These calculated values have been blurred a little, so none is exact

[approximate hybrid DFT (HSE06)] wurtzite AlN [P63mc], C on N's site next to Li on Al's site (remark: C_N–Li_Al can rearrange into a lower defect): triple acceptor level (2−/3−) above Ev = 3.63 eV
[approximate DFT (r2SCAN)] hafnium dioxide (HfO2) [Pca21], hydrogen interstitial migration, polar orthorhombic, q=+1: migration barrier Em in the [0 0 1] direction = 0.85 eV
[approximate hybrid DFT (HSE06)] boron monoarsenide (BAs) [F-43m], cobalt interstitial migration, zinc-blende, q=0, unpaired electrons: 1: migration barrier for 3D percolation = 1.17 eV
[approximate hybrid DFT (HSE06)] zinc-blende InP [F-43m], C on P's site next to S on P's site: complex binding energy (C_P′ + S_P^• → (C_P-S_P)^×, positive means attraction) = 0.49 eV
[approximate hybrid DFT (HSE06)] monoclinic gallia, (N_O–Zr_Ga) defect complex: complex binding energy (N_O^• + Zr_Ga^• → (N_O-Zr_Ga)^••, positive means attraction) = -0.51 eV
[approximate hybrid DFT (HSE06)] yttrium(III) oxide (Y2O3) [Ia-3], chlorine interstitial migration, bixbyite, q=+1: migration barrier for 3D percolation = 1.44 eV
[approximate hybrid DFT (HSE06)] zirconium orthosilicate (ZrSiO4) [I41/amd], (F_O–H_i) defect complex: complex binding energy (neutral defects, positive means attraction) = 3.3 eV
[approximate hybrid DFT (HSE06)] monoclinic zirconium oxide, (N_O–N_O) defect complex (remark: N_O–N_O(+6) may not be converged): transition level (6+/4+) above Ev = 0.65 eV